# Properties predicted by machine learning for known or invented materials (not simulated directly)

At the ML-r2SCAN+rVV10 level, Na5Y2In3Se10 (space group I41/amd) shows an effective hole mass of 1.13 m_e. At the ML-r²SCAN level, CaZn3Ga2HgO8 (space group Cmcm) shows an effective hole mass of 2.37 m_e. According to ML-r²SCAN, tricalcium magnesium disilicate (Ca<sub>3</sub>MgSi<sub>2</sub>O<sub>8</sub>) (space group C2/c) has an effective hole mass of 5.0 m_e. At the ML-r2SCAN, averaged at 300 K, over all directions level, B<sub>4</sub>C<sub>3</sub> (space group R-3m) shows a ⟨m<sub>h</sub>*⟩ of 0.55 m_e. At the ML-r²SCAN level, AgGeF6 (space group C2/c) shows an effective hole mass of 10.4 m_e. At the ML-r2SCAN+U+rVV10 level, Ti<sub>4</sub>Ge<sub>7</sub>CO<sub>24</sub> (space group P1) shows an effective hole mass of 10.0 m_e. At the ML-r²SCAN level, ZnSnCl6 (space group C2/c) shows an effective hole mass of 4.5 m_e. According to ML-r2SCAN+rVV10, Rb2K5O2Cl3 (space group I4/mmm) has an effective hole mass of 1.70 m_e. According to ML-HSE06 with spin-orbit coupling where it matters, averaged at 300 K, ZnTlPTe (space group R3m) (carriers: both) has a direction-averaged hole mass from HSE06 of 0.324 m_e. According to ML-r²SCAN, Li<sub>4</sub>AlAu<sub>3</sub>C<sub>6</sub>Se<sub>14</sub> (space group Imma) has an effective hole mass of 1.43 m_e. According to ML-r2SCAN+rVV10, Na3LaU2Se6 (space group C2/m) has an effective hole mass of 2.68 m_e. At the ML-r2SCAN+U level, MoO(AsO<sub>4</sub>) (space group Pma2) shows an effective hole mass of 5.2 m_e.